La2RuAu2Ga3 (Cm) by ML-r2SCAN => G 29.8 GPa
ZrN (zirconium nitride) (Fm-3m) by ML-LDA => G 172 GPa
ZnGaMoO4 (R3m) by ML-r2SCAN+U+rVV10 => G 63 GPa
SrGe3Cr4 (R-3m) by ML-r2SCAN => G 43.0 GPa